Estimates for ideal, clean interfaces

Fd-3m ZnAl2O4(110) on I-42d AgInS2(110) by ML-predicted r2SCAN+rVV10 → work of separation 1.15 J/m²
Pnma HfSi(110) on I41md TaAs(103) by ML-predicted r2SCAN+rVV10 → work of separation 2.35 J/m²
SiTe$_2$(0001) deposited on Rb$_2$CaH$_4$(001) by ML-predicted r2SCAN+rVV10 (remark: this method failed a lab check: work of separation) → work of separation 0.24 J/m²
BaGeF$_6$(10$\bar{1}$0) deposited on InBr(010) by ML-predicted r2SCAN+rVV10 → work of separation 0.23 J/m²
Ta$_2$B(101) deposited on Cd(0001) by ML-predicted r2SCAN+rVV10 → work of separation 2.42 J/m²
PdHg(110) deposited on Nb$_3$Te(111) by ML-predicted r2SCAN+rVV10 → work of separation 2.8 J/m²
SrRuO$_3$(010) deposited on AgLaOS(001) by ML-predicted r2SCAN+rVV10 (remark: this method failed a lab check: work of separation) → work of separation 1.89 J/m²
Sr(10$\bar{1}$1) deposited on FeB(001) by ML-predicted r2SCAN+rVV10 → work of separation 1.95 J/m²
B$_2$O$_3$(01$\bar{1}$1) deposited on TiCoSb(110) by ML-predicted r2SCAN+rVV10 → work of separation 0.45 J/m²
Sb(0001) on a Si-terminated A15-type Mo$_3$Si(110) substrate by ML-predicted r2SCAN+rVV10 (remark: this method has passed no lab check, and failed one on pairs that react) → work of separation 1.14 J/m²
P4/mbm YB4(001) on R-3m Y2C(10-14) by ML-predicted r2SCAN+rVV10 → work of separation 4.53 J/m²
TaN(10$\bar{1}$0) (P$\bar{6}$m2) deposited on InGaO$_3$(11$\bar{2}$0) by ML-predicted r2SCAN+rVV10 (remark: this method failed a lab check: work of separation) → work of separation 1.18 J/m²
BaZnO$_2$(01$\bar{1}$2) deposited on KMgH$_3$(110) by ML-predicted r2SCAN+rVV10 → work of separation 1.63 J/m²
Zr$_2$InN(0001) deposited on Sb$_2$Te(0001) by ML-predicted r2SCAN+rVV10 → work of separation 2.13 J/m²
Au(111) deposited on Ta$_3$B$_2$(110) by ML-predicted r2SCAN+rVV10 → work of separation 4.17 J/m²
Cu$_2$SnTe$_3$(010) deposited on Mo$_3$Si(110) by ML-predicted r2SCAN+rVV10 → work of separation 3.02 J/m²